Estimated by a model fitted to DFT

Within ML-HSE06, a Ni–B defect pair (Ni_i–B_Al) in w-AlN is found to have an association energy for B_Al (q = 0) + Ni_i (q = +2) ⇌ (B_Al-Ni_i) (q = +2) (positive if bound) of 1.06 eV.

Within ML-predicted HSE06, a Li–Cl defect pair (Li_i–Cl_i) in zinc-blende GaSb is found to have an association energy for Fermi energy at mid-gap (positive if bound) of 0.5 eV.

Al on Zr's site next to Ni on Zr's site in monoclinic ZrO2 (space group P21/c) was studied in ML-estimated HSE06, where its association energy for Al_Zr (q = 0) + Ni_Zr (q = +1) ⇌ (Al_Zr-Ni_Zr) (q = +1) (positive if bound) equals 0.97 eV.

Interstitial W diffusion in AlAs (space group F-43m) (zinc-blende, +2 charge state) was studied in estimated r²SCAN, where its migration barrier equals 1.45 eV.

Within ML-HSE06, a Lu–Be defect pair (Lu_La–Be_La) in hexagonal La2O3 (remark: shallow levels aren't counted) is found to have a (1+/2+) level relative to the valence band maximum of 0.57 eV.

Within ML-estimated HSE06, a vacancy–Sn defect pair (Vac_Cu–Sn_Cu) in Cu2O (space group Pn-3m) is found to have an association energy for Fermi energy at the conduction band edge (positive if bound) of 0.15 eV.

A Na–La defect pair (Na_Hf–La_Hf) in monoclinic HfO2 (space group P21/c) was studied in ML-estimated HSE06, where its association energy for La_Hf (q = 0) + Na_Hf (q = 0) ⇌ (La_Hf-Na_Hf) (q = 0) (positive if bound) equals 0.99 eV.

Within estimated HSE06, substitutional vanadium complexed with substitutional vanadium in c-Si is found to have an association energy for vanadium_Si (q = +1) + vanadium_Si (q = +1) ⇌ (vanadium_Si-vanadium_Si) (q = +2) (positive if bound) of 0.19 eV.

Interstitial Be next to interstitial Co in anatase TiO2 (space group I41/amd) was studied in surrogate HSE06, where its association energy for Be_i (q = +2) + Co_i (q = +2) ⇌ (Be_i-Co_i) (q = +4) (positive if bound) equals -0.39 eV.

Within surrogate HSE06, a Sn–In defect pair (Sn_C–In_C) in diamond (C) is found to have an association energy for In_C (q = -1) + Sn_C (q = 0) ⇌ (In_C-Sn_C) (q = -1) (positive if bound) of -2.12 eV.

Within ML-HSE06, a Fe–Cu defect pair (Fe_i–Cu_i) in alpha-quartz SiO2 (space group P3221) (remark: shallow levels aren't counted) is found to have a (1−/0) level relative to the valence band maximum of 5.74 eV.

Within ML-estimated HSE06, Al on B's site next to Cl on N's site in BN (space group F-43m) is found to have an association energy for Al_B (q = 0) + Cl_N (q = +1) ⇌ (Al_B-Cl_N) (q = +1) (positive if bound) of 0.17 eV.

Within ML-predicted HSE06, interstitial vanadium complexed with Al-site Ca in θ-Al2O3 (space group C2/m) is found to have an association energy for Ca_Al (q = -1) + vanadium_i (q = +1) ⇌ (Ca_Al-vanadium_i) (q = 0) (positive if bound) of 0.82 eV.

Within ML-HSE06, interstitial Au diffusion in InP (space group F-43m) (zinc-blende, +1 charge state) is found to have a migration barrier of 0.62 eV.

Ge on Zr's site next to Ti on Hf's site in HfZrO4 (space group Pc) (an ordered alloy) was studied in ML-predicted HSE06, where its association energy for Ge_Zr (q = -2) + Ti_Hf (q = -2) ⇌ (Ge_Zr-Ti_Hf) (q = -4) (positive if bound) equals -0.31 eV.

A Ga–Be defect pair (Ga_i–Be_i) in wurtzite GaN was studied in ML-predicted HSE06 (remark: shallow levels aren't counted), where its (2+/3+) level relative to the valence band maximum equals 2.51 eV.